ML estimates for real and hypothetical materials:

crystal & space group & case & theory & remark & result \\
\hline
Sb2(SO4)3 & P21/c & Co on Sb's site & ML-HSE06 & further charges may be stable & transition level below conduction band (0/-1) 4.51 eV \\
Zn4N2S & Cmcm, no. 63 & - & ML-r²SCAN shifted to the HSE06 gap & - & refractive index at 589 nm 2.79 \\
melt-quenched amorphous 58.7Ta$_{2}$O$_{5}$·24.8Al$_{2}$O$_{3}$·16.5WO$_{3}$ & - & - & ML-r²SCAN with HSE06's shift & a learned potential made the glass; this method failed a lab check & refractive index at 633 nm 1.966 \\
Mn6Fe2Ir3O13 & Pmmm & - & ML-r²SCAN+U & - & elastic constant (C11) 248 GPa \\